Q: What does ML-r2SCAN+U give for TmLuMg2O4 (P4/mmm)?
A: The fraction of daylight transmitted by a 10-nm-thick film is 80.0 %.

Q: What does ML-r²SCAN give for MgTe6O13 (R-3)?
A: The reflectance R (hν < E_g) is 0.138.

Task: estimate the ML-r2SCAN+rVV10 result for NpTe2 (R-3m).
Answer: Debye temperature 134 K

Task: estimate the ML-r2SCAN+rVV10 result for Sr3As4 (Fdd2) (at 300 K).
Answer: percent 4-phonon contribution to τ⁻¹ of heat-carrying phonons 4.81